film of Im-3m Ta(100) on I-42d CuPN2(101) | ML-r2SCAN+rVV10 with HSE06 band edges (remark: this method failed a lab check) | electron barrier: 1.8 eV
film of P6_3/mmc Co(10-10) on I4/mmm Sr2TiO4(110) | ML-r2SCAN+rVV10 with HSE06 band edges (remark: this method failed a lab check) | electron barrier: 0.2 eV
P42/mnm IrO2(101) on F-43m InAs(110) | ML-r2SCAN+rVV10 with HSE06 band edges (remark: this method failed a lab check) | electron barrier: -0.3 eV
film of Pm-3m YMg(100) on Fm-3m CaO(100) | ML-r2SCAN+rVV10 with HSE06 band edges (remark: this method failed a lab check) | electron barrier: 0.8 eV
film of P6_3/mmc Mg(0001) on Pmc2_1 AlGaN2(010) [wurtzite (10-10)] | ML-r2SCAN+rVV10 with HSE06 band edges (remark: this method failed a lab check) | electron barrier: 2.0 eV
film of Pnnm Pd2B(101) on Fdd2 Sr3P4(010) | ML-r2SCAN+rVV10 with HSE06 band edges (remark: this method failed a lab check) | electron barrier: 0.7 eV
film of Cmcm BaPd(010) on R-3m BaSiF6(10-10) | ML-r2SCAN+rVV10 with HSE06 band edges (remark: this method failed a lab check) | electron barrier: 2.1 eV
P63/mmc Ti(0001) on Fm-3m NaCl(100) | ML-r2SCAN+rVV10 with HSE06 band edges (remark: this method failed a lab check) | electron barrier: 0.9 eV
film of Fm-3m Pt(100) on P2_1/m HfSe3(001) | ML-r2SCAN+rVV10 with HSE06 band edges (remark: this method failed a lab check) | electron barrier: 0.1 eV
film of P4/mmm TiAl(110) on F-43m GaSb(100) | ML-r2SCAN+rVV10 with HSE06 band edges (remark: this method failed a lab check) | electron barrier: 0.6 eV
Pm-3m Ba3SnO(110) on Fm-3m PbSe(100) | ML-r2SCAN+rVV10 with HSE06 band edges (remark: this method failed a lab check) | electron barrier: -0.6 eV
R3m NiS(11-20) on I41/amd NbBO4(110) | ML-r2SCAN+rVV10 with HSE06 band edges (remark: this method failed a lab check) | electron barrier: 0.7 eV
film of Fm-3m Ir(111) on Pm-3m LaAlO3(110) | ML-r2SCAN+rVV10 with HSE06 band edges (remark: this method failed a lab check) | electron barrier: 1.6 eV
film of Fm-3m Al(111) on C2/c Y2SiO5(11-1) | ML-r2SCAN+rVV10 with HSE06 band edges (remark: this method failed a lab check) | electron barrier: 1.8 eV
Fdd2 Y3Ge5(010) on P63/mmc WS2(0001) | ML-r2SCAN+rVV10 with HSE06 band edges (remark: this method failed a lab check) | electron barrier: 0.4 eV
film of Pm-3m LaB6(111) on P4_2/nmc ZrO2(100) | ML-r2SCAN+rVV10 with HSE06 band edges (remark: this method failed a lab check) | electron barrier: 1.4 eV
film of P6_3/mmc WB2(0001) on I4_1/a NbO2(100) | ML-r2SCAN+rVV10 with HSE06 band edges (remark: this method failed a lab check) | electron barrier: 0.5 eV
I4/mcm CuAl2(101) on Amm2 BaTiO3(100) | ML-r2SCAN+rVV10 with HSE06 band edges (remark: this method failed a lab check) | electron barrier: 0.2 eV
film of Im-3m Ta(100) on F-43m SiC(110) | ML-r2SCAN+rVV10 with HSE06 band edges (remark: this method failed a lab check) | electron barrier: 0.6 eV
P63/mmc NiSb(10-10) on I-42m Ag2ZnSnS4(001) | ML-r2SCAN+rVV10 with HSE06 band edges (remark: this method failed a lab check) | electron barrier: 0.6 eV
P-62m Yb3Si5(10-10) on F-43m BeS(110) | ML-r2SCAN+rVV10 with HSE06 band edges (remark: this method failed a lab check) | electron barrier: 1.5 eV
film of Fm-3m LaTe(100) on P2_1/c ZnAs2(100) | ML-r2SCAN+rVV10 with HSE06 band edges (remark: this method failed a lab check) | electron barrier: 0.3 eV
R-3m PdCoO2(01-15) on P-4m2 CdZnTe2(112) [zincblende (110)] | ML-r2SCAN+rVV10 with HSE06 band edges (remark: this method failed a lab check) | electron barrier: 0.7 eV
film of P6_3/mmc Ti3Al(0001) on P6_3/mmc K3Bi(10-11) | ML-r2SCAN+rVV10 with HSE06 band edges (remark: this method failed a lab check) | electron barrier: -0.4 eV
film of I4/mcm Ta5Ge3(101) on Fdd2 Ag2O3(010) | ML-r2SCAN+rVV10 with HSE06 band edges (remark: this method failed a lab check) | electron barrier: 0.2 eV
film of Fd-3m TiW(111) [bcc (111)] on P4_2/mnm ZnF2(100), lattice match 4 | ML-r2SCAN+rVV10 with HSE06 band edges (remark: this method failed a lab check) | electron barrier: 0.9 eV
film of I4/m Nb5Te4(100) on I4_1/amd HfSiO4(101) | ML-r2SCAN+rVV10 with HSE06 band edges (remark: this method failed a lab check) | electron barrier: 4.3 eV
film of Cmcm TiSi2(021) on Imma Zn2SnO4(001) [spinel (100)] | ML-r2SCAN+rVV10 with HSE06 band edges (remark: this method failed a lab check) | electron barrier: -0.1 eV
film of P6_3/mmc Ru(0001) on R-3c AlF3(0001) | ML-r2SCAN+rVV10 with HSE06 band edges (remark: this method failed a lab check) | electron barrier: 3.8 eV
film of Fm-3m Fe3Si(100) on Fd-3m MgRh2O4(110) | ML-r2SCAN+rVV10 with HSE06 band edges (remark: this method failed a lab check) | electron barrier: 1.6 eV
film of Pnma NiSi(001) on I-42m Cu2ZnSiTe4(001) | ML-r2SCAN+rVV10 with HSE06 band edges (remark: this method failed a lab check) | electron barrier: 0.2 eV
P63/mmc Pm(0001) on Pca21 CoAsS(010) | ML-r2SCAN+rVV10 with HSE06 band edges (remark: this method failed a lab check; 4f levels left out) | electron barrier: 0.8 eV